compound	space group	case	functional	remark	conduction band minimum below the vacuum level [eV]
Ca4Cu2O7	P2_1/c	(001)-oriented surface, from the bulk band edges	ML-r2SCAN	-	4.02
Dy2O3	Ia-3	(110) surface, from the bulk band edges	ML-HSE06	4f levels left out	0.46
ScAsO4 (scandium arsenate)	I4_1/a	(112)-oriented surface, from the bulk band edges	ML-HSE06	-	3.28
Ba6Mn5O15	R32	(11-20)-oriented surface, from the bulk band edges	ML-r2SCAN+U	-	1.53
Cs2PdBr4 (cesium tetrabromopalladate(II))	P4/mmm	(110)-oriented surface, from the bulk band edges	ML-HSE06	-	2.74
Tm(OH)3	P63/m	(30-31) surface, from the bulk band edges	ML-r2SCAN	4f levels left out	1.31
NaAgCd2F6	Pmc2_1	(130)-oriented surface, from the bulk band edges	ML-r2SCAN	-	4.49
BaSe2 (barium diselenide)	I4/mmm	(105)-oriented surface, from the bulk band edges	ML-r2SCAN	-	3.21